Rough figures, taken from calculations and perturbed at random.

Within approximate HSE06 hybrid DFT, the E_bind for neutral pair from neutral constituents (> 0 is attractive) for Ga on Si's site next to interstitial H in α-quartz SiO2 (P3221) comes to about 6.35 eV.
We consider the niobium–vacancy pair moving on the platinum sublattice in fcc Pt (remark: The lowest form has the vacancy as far from the guest as the definition allows, so they may repel, and be kept together only by the definition), for which the approximate r2SCAN meta-GGA diffusivity activation energy EA is about 2.21 eV.
The unrelaxed interfacial separation energy per unit area for crystalline TaAlC2 on amorphous Al2O3 (remark: a learned potential made the glass), according to approximate r2SCAN meta-GGA, is about 1.70 J m⁻².
Approximate r2SCAN meta-GGA | sulfur occupying Ge or Si lattice sites at the interface of germanium on (001)-oriented silicon (impurity sheet density 0.84×10¹⁴ cm⁻²) | segregation energy from bulk Ge | about -0.11 eV
Within the approximate r2SCAN (VASP, on a learned potential's structure, cutoff ev: 450, mesh ang: 32, semicore: True) approximation, the segregation energy normalised per defect for a (112̄4) GB in Ru (configuration 2) with interstitial C at site 3 takes the value -0.93 eV.
The short answer is that the approximate dielectric-dependent hybrid + SOC electron barrier from the first layer into the second layer for the β-Ga₁.₅Al₀.₅O₃–β-Al₀.₇₅In₀.₅Ga₀.₇₅O₃ heterointerface on a (2̄01) β-Ga₂O₃ substrate is about -0.12 eV.
With approximate r2SCAN meta-GGA, the lowest energy found at a separation of 3.62 Å relative to the nearest-neighbor pair (charge state +1) for the vacancy-arsenic pair (V_C–As_Si) in 4H-SiC is about 1.91 eV.
In the case of the lanthanum-fluorine pair (La_Hf–F_O) in tetragonal HfSiO₄ (I4₁/amd, no. 141) (remark: the host may rearrange around F_O–La_Hf(-2)), the metastable (2-/-) level relative to the valence band maximum from approximate r2SCAN meta-GGA is 3.64 eV.
Approximate HSE06 hybrid DFT predicts the E_bind for neutral pair from neutral constituents (> 0 is attractive) for the silicon-fluorine pair (Si_Y–F_O) in cubic Y₂O₃ (Ia3̄, no. 206) to be 1.87 eV.
For N on O's site in alpha-quartz GeO2 (P3121), approximate HSE06 hybrid DFT gives the (0/+) level relative to the valence band maximum as about 1.53 eV.
What does approximate r2SCAN with HSE06 band edges give for the φBp of the VSi₂/Si(001) interface, with Sr segregated at the interface (remark: this method failed its lab check)? 0.27 eV.
With approximate r2SCAN meta-GGA, the migration energy (Em) for three-dimensional transport for N migration by the interstitial mechanism in Si (Fd-3m, diamond-cubic, charge -1) is about 0.76 eV.
